amorphous Bi38Al22Ta21Te19 oxide was studied in ML-r²SCAN+rVV10 (remark: a learned potential made the glass), where its elastic modulus (E) equals 62 GPa.
Within ML-r2SCAN, a dilute Mg impurity in hexagonal ruthenium in P6_3/mmc, No. 194 is found to have an enthalpy of solution from the pure element of 1.0 eV.
Within ML-r²SCAN+D3, amorphous Ge–As–Sb (13 at.% Ge, 75 at.% As and 12 at.% Sb) (remark: a learned potential made the glass) is found to have a formation energy per atom of 0.0 eV atom⁻¹.
amorphous La0.51Te0.45Ti0.04Ox was studied in ML-HSE06 (remark: a learned potential made the glass), where its predicted E_g (with band tails) equals 4.0 eV.
rhombohedral Br2 Se1 Sr2 in R-3m, No. 166 was studied in ML-r²SCAN+rVV10, where its effective mass of electrons equals 0.6 m_e.
The (110) face of monoclinic Au2 P4 Sr3 in C2/m, No. 12 was studied in an ML model of the study of adsorption in HSE06+D4 (starting from r²SCAN's structures), where its CO adsorption energy (HSE06+D4) equals -0.8 eV.
a cubic TiN(100)/tetragonal SnO2(101) junction was studied in ML-r²SCAN+rVV10 (remark: this method failed a lab check), where its work of separation per unit area equals 2.5 J/m².
Within ML-HSE06 with spin–orbit coupling, a GaSb/CdSe heterostructure on HgTe(001) (remark: this method failed a lab check) is found to have a band offset VBM(GaSb) − VBM(CdSe) of 1.3 eV.
Within ML-r²SCAN with HSE06 band edges, a boron antisite on the hydrogen site (BH) in tetragonal pentaborane in I4mm, No. 107 (remark: further charges may be stable) is found to have an acceptor level (0/-) above E_v of 4.8 eV.
SrAl2O4 in P6322 was studied in ML-HSE06, where its optical dielectric constant equals 2.7.
Within ML-r2SCAN, hexagonal Ni5 Ti1 in P-62m, No. 189 is found to have a modulus of rigidity (G) of 82 GPa.
A bromine-for-sulfur substitution (BrS) in rhombohedral B22 P3 S4 in R-3m, No. 166 was studied in ML-HSE06 (remark: further charges may be stable), where its donor level (+/0) above E_v equals 2.4 eV.
Within ML-r²SCAN with HSE06 band edges, a scandium-for-germanium substitution (ScGe) in kesterite-type Ag2ZnGeSe4 (in the growth regime where the defect forms most readily) (remark: further charges may be stable) is found to have a midgap formation energy of 1.1 eV.
Within ML-r²SCAN+rVV10, 1L Bi2Se3 in contact with TiS2 is found to have an unrelaxed W_sep of 0.2 J/m².
amorphous Ti0.75La0.25Ox was studied in ML-r²SCAN+rVV10 (remark: a learned potential made the glass), where its formation energy per atom equals -3.5 eV atom⁻¹.
Zr and Na on each other's sites in Zr11Na5 in Pm-3m (charge: 0) was studied in ML-r2SCAN, where its site-exchange energy for two neighboring atoms equals 0.6 eV.
rhombohedral Bi2GeTe4(0001) covered by tetragonal CoPt(100) was studied in ML-r²SCAN+rVV10 with HSE06 band edges (remark: this method failed a lab check), where its electron Schottky barrier equals -0.3 eV.
orthorhombic Ir1 N4 Si6 in Cmcm, No. 63 was studied in ML-HSE06, where its predicted band-gap energy equals 0.0 eV.
The (110) face of cubic manganese orthogermanate in Fd-3m, No. 227 (from the bulk band edges) was studied in ML-HSE06, where its ionisation energy equals 6.1 eV.
Within ML-r2SCAN, tetragonal Cd1 Hg1 Mg2 S4 in I-4, No. 82 is found to have an electronic contribution to the dielectric constant from r2SCAN of 5.0.
the cubic CsCl(110)/tetragonal CaO2(001) heterojunction was studied in ML-r²SCAN+rVV10 with HSE06 band edges, where its band offset VBM(CsCl) − VBM(CaO2) equals -0.5 eV.
Within ML-r²SCAN+rVV10, Ni(111) on a CoSi(110) (FeSi structure) substrate (remark: this method failed a lab check) is found to have an interface separation energy of 3.9 J/m².
Within ML-r2SCAN, a neutral iron vacancy defect (VFe) in triclinic Fe6 Ga2 Pd4 Y1 in P1, No. 1 (at the Fe-rich extreme) is found to have a defect formation energy of 1.0 eV.
H in the Ni matrix (T = 450 K) was studied in ML-r2SCAN, where its grain-boundary segregation free energy ΔG_seg equals -0.3 eV.
Within ML-r²SCAN+rVV10, monolayer GeS on Cd(0001) is found to have an unrelaxed W_sep of 0.5 J/m².
Ta(110) on a BeO(10−10) (wurtzite structure) substrate was studied in ML-r²SCAN+rVV10 (remark: this method failed a lab check), where its interface separation energy equals 1.1 J/m².
orthorhombic O4 S1 Si1 Sm2 in Pbcm, No. 57 (temp. 300 K) was studied in ML-r2SCAN, where its isotopically pure lattice thermal conductivity equals 3.1 W/mK.
Within ML-r²SCAN+rVV10 with HSE06 band edges, monoclinic In2Ge2O7(110) covered by δ-Ni2Si(001) (remark: this method failed a lab check) is found to have an electron Schottky barrier of 0.0 eV.
Within ML-r2SCAN, cubic molybdenum monocarbide in Fm-3m, No. 225 is found to have an average linear thermal expansion coefficient at 300 K of 8 ppm/K.
Within ML-r2SCAN, tetragonal Pd2 Te1 in I4/mmm, No. 139 is found to have a Drude plasma energy ħΩ_p of 6.2 eV.
Within ML-r²SCAN+U, Ni2Rh2O5 in P-3 is found to have a bulk modulus B of 202 GPa.
an Al0.6875In0.3125As/Al0.375In0.625As heterostructure on AlAs0.875P0.125(001) was studied in ML-HSE06 with spin–orbit coupling (remark: this method failed a lab check), where its band offset CBM(In0.625Al0.375As) − CBM(In0.3125Al0.6875As) equals -0.3 eV.